the monoclinic SrGa4O7(001)/cubic CsHgF3(100) heterojunction was studied in ML-r2SCAN+rVV10 with HSE06 band edges, where its valence band offset Ev(SrGa4O7) − Ev(CsHgF3) equals -0.1 eV.

A substitutional molybdenum impurity at the tantalum site in silver tantalate [R-3c] was studied in ML-DD-RSH-CAM (remark: further charges may be stable), where its (0/−1) defect level above the top of the valence band equals 2.8 eV.

Sn2Ga2Al2ZnHgAs2P6 [P1] was studied in ML-r²SCAN, where its ε∞ (r2SCAN) equals 10.

Within ML-r2SCAN+rVV10, Al3Sc(111) on Sr2TiO4(001) (K2NiF4 structure) (remark: this method failed a lab check) is found to have an ideal work of separation of 1.1 J m⁻².